# Learned estimates of DFT results for materials that may not exist (not first-principles results)

ML-r2SCAN predicts that Hf3PtAl8 (space group R3m) has a ħω_p of 2.59 eV.

ML-r2SCAN gives ThB2C (space group R-3m) a ħω_p of 3.88 eV.

ML-r2SCAN predicts that Y8HgIr2Ru2 (space group I4/m) has a ħω_p of 2.36 eV.

ML-r2SCAN gives NbIr (space group Cmmm) a ħω_p of 6.19 eV.